However they are worded, all statements below give machine-learned estimates of the named method's results, not calculations or measurements. Some random noise has been added.

We consider Rh(111) bonded to LiF(110) (rock salt structure) with B impurities at 5.1e14 cm⁻² in between (remark: not checked against measurements), for which the ML-estimated r2SCAN work of adhesion (energy per area to part the interface into relaxed surfaces, leaving the impurity where the energy is lower) is about 1.1 J/m².
Note on Sn on the Si sublattice at the plane of contact between YC2 and Si(110) (remark: an idealized interface): interface segregation energy with ML-estimated r2SCAN is -0.7 eV.
Next is the Al(001)/Al-ended aluminium diboride-type AlB2(0001) interface after the addition of 8.6 Mn atoms per square nanometre (remark: not checked against measurements), where ML-estimated r2SCAN puts the relaxed work of separation (cost per unit area of detaching the film, with the impurity on the more favourable face) at 3.27 J/m².
ML-estimated r2SCAN+rVV10 puts the work of adhesion (energy per area to part the interface into relaxed surfaces, leaving the impurity where the energy is lower) for Sn(100) bonded to MoN(0001) (δ-MoN structure) with 7.0 Al atoms per square nanometre in between (remark: this method has passed no lab check, and failed one on pairs that react) at about 1.5 J/m2.
Note that the ML-estimated HSE06 complex binding energy (sum of the two neutral formation energies minus that of the neutral pair) for the nearest-neighbour configuration of an interstitial Na atom and an extra Nb atom between lattice sites in ZnTe (F-43m) is about 0.79 eV.
When C on the Si sublattice sitting between the Ni film and the SiGe(110) surface (remark: an idealized interface) is treated with ML-estimated r2SCAN, the segregation energy (final minus initial energy as the dopant leaves the semiconductor interior for the best interface site) is about -1.41 eV.
We report the ML-estimated HSE06 pairing energy (isolated neutral defects minus neutral pair, positive if bound) for the Te_O substitutional defect as a nearest neighbour of H at an interstitial site in crystalline InGaZnO4, with Ga and Zn ordered in rows as -0.3 eV.
Within the ML-estimated r2SCAN approximation, the best-site segregation energy for one Sb atom in place of a host Si atom located at the Si(001)/Ti3Au boundary (remark: an idealized interface) takes the value -1.2 eV.
For reference, the ML-estimated r2SCAN segregation energy (negative when the best interface site is more stable than a site inside the semiconductor) for Gd on Si(001) with substitutional Sn on the Si site at the interface (remark: an idealized interface) is about -0.5 eV.
Our ML-estimated r2SCAN estimate of the energy of segregation (dopant at the optimal interface site minus dopant in the semiconductor) for the Zn-on-Si substitution at the interface between Rh2Sb (relaxed from COD 7222905) and Si(110) (remark: an idealized interface) is -1.70 eV.
Note that the ML-estimated HSE06 pairing energy (isolated neutral defects minus neutral pair, positive if bound) for a single La atom replacing Mg in the first coordination shell of La on the Mg sublattice in MgO is -0.1 eV.
For Se at a site normally held by O as a nearest neighbour of P substituting for N in Si2N2O, we find the ML-estimated HSE06 pair binding energy (energy of the isolated neutral defects minus that of the neutral pair) to be 0.8 eV.
According to ML-estimated r2SCAN, the segregation energy per atom (most stable interface position minus a position inside the semiconductor) for a single As atom replacing Si at the amorphous Ta0.7La0.3O2.2/Si(001) interface (remark: an idealized interface; a learned potential made the glass) equals -0.44 eV.
ML-estimated HSE06 predicts the binding energy for a single Ni atom replacing W as a nearest neighbour of an extra Ru atom on the monolayer in monolayer WSe2 (remark: all defects neutral) to be 3.6 eV.
ML-estimated r2SCAN puts the separation energy per unit area (after relaxation, impurity kept on the side that minimizes the energy) for a film of Os(0001) on MnP-type NiGe(111) with S at a coverage of 1/4 ML at the interface (remark: not checked against measurements) at about 0.58 J/m2.
The relaxed work of separation obtained with ML-estimated r2SCAN for Li(110) on B-ended TiB2(0001) (aluminium diboride structure) with 8.8e14 atoms/cm² of B between them (remark: not checked against measurements) is 3.05 J/m2.
For reference, the ML-estimated r2SCAN interface segregation energy (lowest-energy interface site minus semiconductor bulk site) for the AuSn (relaxed from COD 1510301)/Si(110) interface with the O_i defect (remark: an idealized interface) is -0.5 eV.
The defect-defect binding energy for the first-neighbour pair formed by substitutional Al on the Sn site and Si occupying one O site in litharge-type SnO (remark: all defects neutral), according to ML-estimated HSE06, is -0.3 eV.
